Machine-learning estimates, not calculations

crystal, space group, system, method, remark, result
monoclinic HfO2, P21/c, I at a site normally held by O and an extra Li atom between lattice sites side by side, ML-HSE06, shallow levels aren't counted, position of the +6/+4 level above the VBM 0.25 eV
β-Ga2O3, C2/m, complex of C on the O site and a N atom occupying an O site, ML-predicted HSE06, shallow levels aren't counted, transition level above valence band (+5/+4) 0.65 eV
HfZrO4, Pc, "1NN complex of the Be_Hf substitutional defect with Ca at a site normally held by Zr, an ordered alloy", ML-predicted HSE06, shallow levels aren't counted, transition level above valence band (0/-1) 1.33 eV
θ-Al2O3, -, substitutional W on the Al sublattice paired with a Ni atom at an interstitial site, ML-predicted HSE06, shallow levels aren't counted, "-1/-2 level, VBM-referenced 6.28 eV"
4H-SiC, P63mc, Ru_Si-Te_Si complex, ML-estimated HSE06, shallow levels aren't counted, (+1/0) level measured from the valence band maximum 2.37 eV